This document contains no calculations or measurements, only machine-learned estimates of what each named method would give. Some random noise has been added.

With the ML-estimated DFT (r2SCAN) functional, the interfacial dopant segregation energy for an interstitial Nb atom at an interface site in the ruthenium (hcp)/SiGe(100) stack (remark: an idealized interface) works out to -2.9 eV.
We report the ML-estimated DFT (r2SCAN) segregation energy (negative when the best interface site is more stable than a site inside the semiconductor) for the P_Si substitutional defect at the buried interface of niobium trialuminide-covered silicon(111) (remark: an idealized interface) as -1.16 eV.
Our ML-estimated DFT (r2SCAN) estimate of the energy of segregation (dopant at the optimal interface site minus dopant in the semiconductor) for interstitial Mo at the interface that silicon(111) forms with Hf<sub>3</sub>Si<sub>2</sub> (U3Si2 type) (remark: an idealized interface) is -2.37 eV.
Modelling Sb on the Si sublattice located at the SiGe(110)/hafnium nitride boundary (remark: an idealized interface) with ML-estimated DFT (r2SCAN), one finds that the bulk-to-interface segregation energy is -1.8 eV.
Q: What is the ML-estimated DFT (r2SCAN) segregation energy (best interface site versus semiconductor bulk, negative values favour pile-up) for the amorphous tin dioxide/silicon(100) interface with a single Be atom replacing Si (remark: an idealized interface; a learned potential made the glass)? A: -1.69 eV.
For a system consisting of an extra Cu atom between lattice sites at the interface between Rh<sub>2</sub>Si and silicon(111) (remark: an idealized interface), the ML-estimated DFT (r2SCAN) interface segregation energy (referenced to the dopant inside the semiconductor, negative if the best interface site attracts it) is about -1.75 eV.
As for one Ru atom in an interstitial position at the buried interface of amorphous HfO<sub>1.22</sub>N<sub>0.52</sub>-covered SiGe(100) (remark: an idealized interface; a learned potential made the glass), the bulk-to-interface transfer energy (dopant energy at the best interface site minus that in the semiconductor) with ML-estimated DFT (r2SCAN) comes out at -0.98 eV.
The short answer is that the ML-estimated DFT (r2SCAN) interface segregation energy for the Te-on-Si substitution placed at the Ni<sub>3</sub>Ge (Cu3Au type)-on-silicon(111) interface (remark: an idealized interface) is -1.6 eV.
The ML-estimated DFT (r2SCAN) prediction for the best-site segregation energy of an extra Ti atom between lattice sites where nickel disilicide meets germanium(110) (remark: an idealized interface) is -3.30 eV.
We report the ML-estimated DFT (r2SCAN) dopant segregation energy (positive if the dopant prefers the semiconductor interior to every interface site) for the Zn interstitial at the germanium(100) face beneath a layer of amorphous gallium oxide (remark: an idealized interface; a learned potential made the glass) as -3.0 eV.
